Machine-learning estimates, not calculations

tetragonal SrTiO3 (I4/mcm), Sr vacancy beside B replacing a Sr atom | estimated HSE06 (remark: shallow levels aren't counted) | thermodynamic charge transition level (-1/-3) from the valence band: 3.28 eV
α-Al2O3, C on O's site next to Sr on Al's site | ML-predicted HSE06 (remark: shallow levels aren't counted) | +3/+2 level relative to the VBM: 2.42 eV
crystalline InGaZnO4, with Ga and Zn ordered in rows, nearest-neighbour pair of Ca substituting for Zn and interstitial O | ML-estimated HSE06 (remark: shallow levels aren't counted) | ε(+1/0) − E_V: 0.77 eV
cubic InP (F-43m), F_P-O_i complex | ML-predicted HSE06 (remark: shallow levels aren't counted) | position of the +2/0 level above the VBM: 0.87 eV